Machine-learning estimates, not calculations

{"formula": "tetragonal tantalum dioxide (100)/tetragonal tin (110)", "xc": "ML-estimated r²SCAN+rVV10", "interfacial work of separation [J/m^2]": 0.44}
{"formula": "Im-3m Na(110) on P-62m TaN(10-10)", "xc": "ML-estimated r²SCAN+rVV10", "interfacial work of separation [J/m^2]": 1.78}
{"formula": "tetragonal Ti5Se4 (110)/cubic rubidium bromide (100)", "xc": "ML-estimated r²SCAN+rVV10", "remark": "this method failed a lab check: work of separation", "interfacial work of separation [J/m^2]": 0.34}
{"formula": "fcc gold (111)/orthorhombic indium oxyfluoride (100)", "xc": "ML-estimated r²SCAN+rVV10", "remark": "this method failed a lab check: work of separation", "interfacial work of separation [J/m^2]": 0.86}
{"formula": "P4/mmm NbRu(111) on Fm-3m Co2MnSn(100)", "xc": "ML-estimated r²SCAN+rVV10", "interfacial work of separation [J/m^2]": 4.81}
{"formula": "hexagonal Zr5Ge3 (0001)/cubic MgAu (111)", "xc": "ML-estimated r²SCAN+rVV10", "interfacial work of separation [J/m^2]": 3.03}
{"formula": "tetragonal copper dialuminide (211)/zinc-blende zinc telluride (110)", "xc": "ML-estimated r²SCAN+rVV10", "remark": "this method failed a lab check: work of separation", "interfacial work of separation [J/m^2]": 0.74}
{"formula": "Pnnm Pd2B(101) on Pm-3m TmMg(110)", "xc": "ML-estimated r²SCAN+rVV10", "interfacial work of separation [J/m^2]": 3.65}
{"formula": "cubic V3Ge (110)/rhombohedral PdCoO2 (0001)", "xc": "ML-estimated r²SCAN+rVV10", "interfacial work of separation [J/m^2]": 5.66}
{"formula": "hexagonal manganese bismuth (10-10)/monoclinic copper germanium sulfide (010)", "xc": "ML-estimated r²SCAN+rVV10", "remark": "this method failed a lab check: work of separation", "interfacial work of separation [J/m^2]": 0.85}
{"formula": "R-3m SrUO4(01-12) on P3121 BaZnO2(10-10)", "xc": "ML-estimated r²SCAN+rVV10", "interfacial work of separation [J/m^2]": 1.12}
{"formula": "cubic vanadium dihydride (110)/face-centered cubic silver (100)", "xc": "ML-estimated r²SCAN+rVV10", "interfacial work of separation [J/m^2]": 1.93}
{"formula": "rhombohedral PdCoO2 (01-15)/NaCl-type lithium hydride (100)", "xc": "ML-estimated r²SCAN+rVV10", "remark": "this method failed a lab check: work of separation", "interfacial work of separation [J/m^2]": 1.96}
{"formula": "CaCu5-type YCo5 (10-10)/tetragonal Nb4O5 (100)", "xc": "ML-estimated r²SCAN+rVV10", "interfacial work of separation [J/m^2]": 4.41}
{"formula": "Pm-3m LaPd3(111) on P6/mmm NbB2(0001)", "xc": "ML-estimated r²SCAN+rVV10", "interfacial work of separation [J/m^2]": 3.84}
{"formula": "bcc lithium (100)/monoclinic hafnium oxide (10-1)", "xc": "ML-estimated r²SCAN+rVV10", "remark": "this method failed a lab check: work of separation", "interfacial work of separation [J/m^2]": 1.55}